Estimates, from a fitted model

ML-estimated Debye θ of Pt5Tl2Lu at 300 K: 195 K

ML-estimated Debye θ of InCl3 (indium trichloride) at 300 K: 169 K

ML-estimated Debye θ of KZnBi (P4/nmm) at 300 K: 195 K

ML-estimated Debye θ of RbLi3O2 at 300 K: 365 K

ML-estimated Debye θ of FeP3 at 300 K: 691 K

ML-estimated Debye θ of Sr2CuTe0.62W0.38O6 at 300 K: 340 K